Estimated by a model fitted to DFT

ML-estimated r²SCAN+rVV10 predicts that cubic HfRu(111) on a cubic GaAs(111)A substrate (remark: this method failed a lab check: work of separation) has a work of separation of 3.34 J/m². ML-estimated r²SCAN+rVV10 gives Sc(0001) on SnO2(110) (rutile structure) (remark: this method failed a lab check: a work of adhesion's change between two substrates) a work of separation of 4.8 J/m². ML-estimated r²SCAN+rVV10 predicts that hexagonal Ru(0001) on a hexagonal BN(0001) substrate (remark: this method failed a lab check: work of separation) has a work of separation of 0.45 J/m². ML-estimated r²SCAN+rVV10 predicts that orthorhombic MoP₂(021) on a tetragonal BaTe₃(100) substrate (remark: this method failed a lab check: work of separation) has a work of separation of 1.24 J/m². ML-estimated r²SCAN+rVV10 gives CsCl-type PrCd(110) on a hexagonal Ti₅Si₃(10-11) substrate a work of separation of 2.44 J/m². ML-estimated r²SCAN+rVV10 gives trigonal Ti₃O(0001) on a hexagonal TaB₂(0001) substrate a work of separation of 7.98 J/m². ML-estimated r²SCAN+rVV10 gives rhombohedral PtTe(0001) on a tetragonal SnF₄(001) substrate (remark: this method failed a lab check: work of separation) a work of separation of 0.19 J/m². ML-estimated r²SCAN+rVV10 predicts that rhombohedral Sr₂NI(0001) on an orthorhombic CaSO₄(001) substrate has a work of separation of 0.19 J/m². ML-estimated r²SCAN+rVV10 predicts that rhombohedral Ni₃S₂(10-11) on a cubic YPt₃(110) substrate has a work of separation of 2.59 J/m². ML-estimated r²SCAN+rVV10 gives the Sc₂Si₂O₇(110) (thortveitite type)/Al(001) interface (remark: this method failed a lab check: a work of adhesion's change between two substrates) a work of separation of 0.65 J/m². ML-estimated r²SCAN+rVV10 gives tetragonal NdOBr(001) on a cubic TiPtGe(100) substrate a work of separation of 0.69 J/m². ML-estimated r²SCAN+rVV10 gives P63/mmc GaS(0001) on P-3m1 SrZn2P2(0001) a work of separation of 0.3 J/m². ML-estimated r²SCAN+rVV10 gives tetragonal WB(001) on a wurtz-kesterite Ag₂ZnSiS₄(010) substrate (remark: this method failed a lab check: work of separation) a work of separation of 1.28 J/m². ML-estimated r²SCAN+rVV10 gives hexagonal NbSe₂(0001) on a cubic RuAl(100) substrate a work of separation of 2.8 J/m². ML-estimated r²SCAN+rVV10 gives CsCl-type HoHg(110) on a rhombohedral KYS₂(10-14) substrate (remark: this method failed a lab check: work of separation) a work of separation of 0.98 J/m². ML-estimated r²SCAN+rVV10 predicts that NiAs-type RhTe(10-10) on a tetragonal CoPt(101) substrate has a work of separation of 1.67 J/m². ML-estimated r²SCAN+rVV10 gives Im-3m Nb(110) on P3221 CaIr2P2(10-10) (remark: this method failed a lab check: work of separation) a work of separation of 2.81 J/m². ML-estimated r²SCAN+rVV10 gives orthorhombic Pd₂B(010) on a marcasite-type NiSb₂(010) substrate a work of separation of 1.77 J/m². ML-estimated r²SCAN+rVV10 predicts that bcc Li(110) on a rhombohedral Ni₃Se₂(10-11) substrate has a work of separation of 1.8 J/m². ML-estimated r²SCAN+rVV10 predicts that fcc Co(110) on a kagome CoSn(20-21) substrate has a work of separation of 3.13 J/m². ML-estimated r²SCAN+rVV10 gives Fm-3m ThN(111) on P21/m TaSe3(001) a work of separation of 2.84 J/m². ML-estimated r²SCAN+rVV10 gives fcc Co(110) on an α-Cr₂O₃(0001) substrate (remark: this method failed a lab check: work of separation) a work of separation of 2.24 J/m². ML-estimated r²SCAN+rVV10 gives tetragonal YSi₂(001) on an orthorhombic Ru₅Si₃(100) substrate a work of separation of 4.52 J/m². ML-estimated r²SCAN+rVV10 gives I222 Ag2BaSnS4(100) on P-3m1 La2O3(0001) a work of separation of 0.67 J/m².